Ir (111) deposited on NaMgAs (001) was studied in ML-r²SCAN+rVV10 (remark: this method failed a lab check), where its work of separation equals 1.09 J/m².
LaCuO3 (01-12) deposited on LaPt2 (110) was studied in ML-r²SCAN+rVV10 (remark: this method failed a lab check), where its work of separation equals 5.13 J/m².